Learned estimates of DFT results for possibly hypothetical materials (not calculations):

Gd3(BO3)2F3 (space group #15) | ML-r²SCAN (remark: without LO-TO splitting) | highest Γ-point phonon frequency: 1375 cm-1
Rb12AgAuBr10 (space group P1) | ML-HSE06 | predicted VBM–CBM gap: 2.61 eV
amorphous silicon-tellurium-sulfur (18 at.% Si, 45 at.% Te and 37 at.% S) | ML-r2SCAN+rVV10 (remark: a learned potential made the glass) | elastic modulus: 15.2 GPa
Al2BiP3O12 (space group P63/m) | ML-r2SCANh | static relative permittivity: 9.3